monoclinic Be$_3$Se$_4$Zn (Pm) by ML-r2SCAN+rVV10 and r2SCAN → binding energy of the hole polaron 36 meV
Ca2RhRu (R3m) by ML-r2SCAN+rVV10 → imaginary dielectric function ε$_2$ (interband only) at 2 eV 13
tetragonal Co$_3$Cu$_2$Ge$_3$Ir$_2$Pr$_3$ (I4mm) by ML-r2SCAN → smallest intraband plasma frequency 1.9 eV
hafnium oxide (10$\bar{1}$) [P2$_1$/c] with a rubidium oxide (111) [Fm$\bar{3}$m] overlayer by ML-r2SCAN+rVV10 with HSE06 band edges → conduction band lineup (Rb$_2$O measured from HfO$_2$) 1.4 eV
monoclinic Al$_6$Mn$_8$Pd$_3$Y (Cm) by ML-r2SCAN → transport spin polarization 13 %
tetragonal As$_3$La$_2$LuO$_{12}$ (I4$_1$/amd), temp. 300 K by ML-r2SCAN → phononic thermal diffusivity 2.0 mm²/s
monoclinic Be2FeNiSc (#12) by ML-r2SCAN → maximum spin moment within an atomic sphere 2.2 Bohr magnetons
orthorhombic Hf$_2$NbRh$_5$ (Pbam) by ML-r2SCAN → density of states at the Fermi level 0.41 per eV per atom
tetragonal HfMoO$_4$ (I4$_1$/amd) by ML-r2SCAN → hole DOS mass m$_{dh}$ 3.8 m_0
(100) orthorhombic InLaPd surface (Pnma) by ML-r2SCAN → scalar surface stress ½ Tr f (positive if tensile) 1.1 N/m
monoclinic BiBr$_5$Zn (P2$_1$/c) by ML-r2SCAN → gap to the next-higher conduction band 0.0 eV
monoclinic GeSiTi$_2$ (P2$_1$/m) by ML-r2SCAN → reflectance at the dip 43 %
trigonal IrN$_2$Pt$_2$RhY$_2$ (P$\bar{3}$m1) by ML-r2SCAN → longitudinal acoustic velocity 4.9 km/s
orthorhombic CuGa$_2$La (Cmmm) by ML-r2SCAN → maximum plasma energy ħω_p 5.2 eV
cubic BiBr$_3$Ca$_3$ (Pm$\bar{3}$m) by ML-HSE06 → estimated direct gap E$_g$,dir with spin-orbit coupling included 1.8 eV
orthorhombic HgNpO$_8$SrW (Imma) by ML-r2SCAN+U → magnetization 0.01 T